Estimates from a network trained on simulations for materials that may not exist.

ML-r2SCAN with HSE06 band edges run on O5 Y2 Zr1 (space group Cmcm), Zr interstitial (Zr_i) (remark: further charges may be stable) finished: transition level above valence band (+1/0) = 4.9 eV
ML-r2SCAN with HSE06 band edges run on Cu3 P1 S2 Se2 (space group Pc), Cu vacancy defect (VCu) (remark: further charges may be stable) finished: transition level above valence band (+1/0) = 0.0 eV
ML-r2SCAN with HSE06 band edges run on Ge3 O18 Te1 Tm6 (space group P1), Tm vacancy defect (VTm) (remark: further charges may be stable; 4f levels left out) finished: transition level above valence band (+1/0) = 1.3 eV
ML-DD-RSH-CAM run on BaSr2F8 (space group Cm), F vacancy (remark: further charges may be stable) finished: transition level above valence band (+1/0) = 3.6 eV
ML-r2SCAN+rVV10 with HSE06 band edges run on MgCdZn2Se4 (space group I-42m), Cu on Mg's site (remark: further charges may be stable) finished: transition level above valence band (+1/0) = 0.2 eV
ML-DD-RSH-CAM run on Ca2 O7 P2 (space group Imma), In on the Ca site (InCa) (remark: further charges may be stable) finished: transition level above valence band (+1/0) = 6.3 eV
ML-r2SCAN with HSE06 band edges run on Ni2SiO4 (space group Pnma), O vacancy (remark: further charges may be stable) finished: transition level above valence band (+1/0) = 2.2 eV
ML-DD-RSH-CAM run on CaBi6O4(PO4)4 (space group P-1), Ca on Bi's site (remark: further charges may be stable) finished: transition level above valence band (+1/0) = 1.0 eV
ML-r2SCAN+rVV10 with HSE06 band edges run on ordered Hg0.5Cd0.5Se0.5S0.5 (space group R3m), H in an interstitial position (H_i) (remark: further charges may be stable) finished: transition level above valence band (+1/0) = 0.7 eV
ML-r2SCAN with HSE06 band edges run on Ag1 Cu3 P8 (space group P2_1/c), Ag-on-P antisite (AgP) (remark: further charges may be stable) finished: transition level above valence band (+1/0) = 0.3 eV
ML-r2SCAN+rVV10 with HSE06 band edges run on Co1 Li2 S4 Sn1 (space group Pc), S-on-Li antisite (SLi) (remark: further charges may be stable) finished: transition level above valence band (+1/0) = 1.1 eV
ML-r2SCAN with HSE06 band edges run on Mg2SnGeAs4 (space group Pmn21), Ge vacancy (remark: further charges may be stable) finished: transition level above valence band (+1/0) = 0.3 eV
ML-HSE06 run on Hf1 O2 (space group Pbca), Mo on the Hf site (MoHf) (remark: further charges may be stable) finished: transition level above valence band (+1/0) = 2.6 eV
ML-DD-RSH-CAM run on InGaAs2 (space group I-42d), As on In's site (remark: further charges may be stable) finished: transition level above valence band (+1/0) = 0.7 eV
ML-r2SCAN+rVV10 with HSE06 band edges run on B1 La1 Se3 (space group Pna2_1), La-on-B antisite (LaB) (remark: further charges may be stable) finished: transition level above valence band (+1/0) = 0.5 eV
ML-r2SCAN+rVV10 with HSE06 band edges run on Cd2 Te3 Zn1 (space group Cc), Al on the Zn site (AlZn) (remark: further charges may be stable) finished: transition level above valence band (+1/0) = 1.8 eV
ML-DD-RSH-CAM run on Sr1 Te1 (space group Fm-3m), Sb on the Te site (SbTe) (remark: further charges may be stable) finished: transition level above valence band (+1/0) = 0.4 eV
ML-DD-RSH-CAM run on CaPt3O6 (space group Cmmm), N on O's site (remark: further charges may be stable) finished: transition level above valence band (+1/0) = 0.0 eV
ML-HSE06 run on Ba3 P4 Sn2 (space group P2_1/c), Si on the P site (SiP) (remark: further charges may be stable) finished: transition level above valence band (+1/0) = 0.1 eV
ML-HSE06 run on Ir1 P2 (space group P2_1/c), S on the P site (SP) (remark: further charges may be stable) finished: transition level above valence band (+1/0) = 1.1 eV
ML-r2SCAN with HSE06 band edges run on C7 Pt1 (space group P-43m), Pt vacancy defect (VPt) (remark: further charges may be stable) finished: transition level above valence band (+1/0) = 0.9 eV
ML-r2SCAN with HSE06 band edges run on Na2 O11 Ti5 (space group C2/m), Pb on the Ti site (PbTi) (remark: further charges may be stable) finished: transition level above valence band (+1/0) = 1.2 eV
ML-HSE06 run on Cd1 Ge1 Ni2 S1 Te3 (space group Cm), H in an interstitial position (H_i) (remark: further charges may be stable) finished: transition level above valence band (+1/0) = 0.6 eV
ML-HSE06 run on Cd1 Co1 N1 O1 (space group Pca2_1), Co vacancy defect (VCo) (remark: further charges may be stable) finished: transition level above valence band (+1/0) = 1.2 eV